Predictions of a model fitted to DFT for real and hypothetical materials (not simulated directly)

Within ML-r²SCAN+rVV10, amorphous HfO2–Sc2O3 (86.4 mol% HfO2, 13.6 mol% Sc2O3) (remark: a learned potential made the glass) is found to have a density (d) of 8.3 g/cm3.